Machine-learning estimates, not calculations

* NiSi2 (110) (Fm-3m) deposited on NiB (111) (Cmcm): surrogate r2SCAN+rVV10 work of separation 2.6 J/m^2
* CaTi2O4 (010) (Cmcm) deposited on Er (0001) (P63/mmc): surrogate r2SCAN+rVV10 work of separation 3.1 J/m^2
* Fe3Al (100) (Fm-3m) deposited on GaO2H (100) (Pnma): surrogate r2SCAN+rVV10 (remark: this method failed a lab check: work of separation) work of separation 1.3 J/m^2
* PtP2 (110) (Pa-3) deposited on PrScO3 (100) (Pnma): surrogate r2SCAN+rVV10 work of separation 1.5 J/m^2
* LaSe (100) (Fm-3m) deposited on K2SnCl6 (100) (Fm-3m): surrogate r2SCAN+rVV10 (remark: this method failed a lab check: work of separation) work of separation 0.9 J/m^2
* Fe4N (111) (Pm-3m) deposited on Au (111) (Fm-3m): surrogate r2SCAN+rVV10 work of separation 3.3 J/m^2
* NbGe2 (0001) (P6222) deposited on InP (111)A (F-43m): surrogate r2SCAN+rVV10 (remark: this method failed a lab check: work of separation) work of separation 1.7 J/m^2
* Ba2HfS4 (001) (I4/mmm) deposited on Bi12SiO20 (100) (I23): surrogate r2SCAN+rVV10 work of separation 0.7 J/m^2
* Mo (110) (Im-3m) deposited on CaTiO3 (100) (Pnma): surrogate r2SCAN+rVV10 (remark: this method failed a lab check: work of separation) work of separation 2.2 J/m^2
* YNi2 (111) (Fd-3m) deposited on SrCuAs (0001) (P63/mmc): surrogate r2SCAN+rVV10 (remark: this method failed a lab check: work of separation) work of separation 1.8 J/m^2
* LiPb (10-11) (R-3m) deposited on TaP (001) (I41md): surrogate r2SCAN+rVV10 work of separation 2.6 J/m^2
* IrO2 (100) (P42/mnm) deposited on CsBr (110) (Pm-3m): surrogate r2SCAN+rVV10 (remark: this method failed a lab check: work of separation) work of separation 0.8 J/m^2
* SiO2 (001) (I-42d) deposited on HfO2 (110) (Pca21): surrogate r2SCAN+rVV10 work of separation 2.5 J/m^2
* HfSiS (001) (P4/nmm) deposited on PrCd (100) (Pm-3m): surrogate r2SCAN+rVV10 work of separation 1.5 J/m^2
* LuS (100) (Fm-3m) deposited on PbS (100) (Fm-3m): surrogate r2SCAN+rVV10 (remark: this method failed a lab check: work of separation) work of separation 1.1 J/m^2
* TiH2 (101) (I4/mmm) deposited on Pd (100) (Fm-3m): surrogate r2SCAN+rVV10 work of separation 3.8 J/m^2